Estimated by a model fitted to DFT

Crystal & Case & Functional & Binding energy in the neutral charge state [eV] \\
\hline
cubic GaSb & chlorine on the antimony site paired with yttrium replacing a gallium atom & ML-HSE06 & 0.77 \\